Rough figures, taken from calculations and perturbed at random.

Approximate r2SCAN | an interfacial S_Ge or S_Si defect in the Si₀.₇₅Ge₀.₂₅/Si(001) heterostructure (1.69×10¹⁴ per cm²) (remark: the alloy is an ordered stand-in) | energy relative to the main interface site (in place of Si, in the second atomic layer of Si) | 0.1 eV
The predicted energy relative to the main interface site (as an interstitial, in the interface) for F as an interstitial at the interface of AlN on GaN(0001) (2.85×10¹⁴ per cm²), using approximate HSE06, is 0.0 eV.
For a system consisting of Bi substituting for As at the Al₀.₂₅Ga₀.₇₅As/GaAs(001) heterointerface (1.56×10¹⁴ per cm²), the approximate r2SCAN energy relative to the main interface site (in place of As, in the eighth atomic layer of GaAs) is 0.0 eV.
Result for Zn_Al or Zn_In at the In₀.₅Al₀.₅As/InP(001) interface (1.43×10¹⁴ per cm²), approximate r2SCAN level, energy relative to the main interface site (in place of In, in the seventh atomic layer of InP): about 0.01 eV.
In the case of an interfacial N_Ge or N_Si defect in the Si₀.₅Ge₀.₅/Si(111) heterostructure (1.95×10¹⁴ per cm²) (remark: another sort of site lies lower; the alloy is an ordered stand-in), the energy relative to the main interface site (in place of Si, in the sixth atomic layer of Si) from approximate r2SCAN is 0.19 eV.
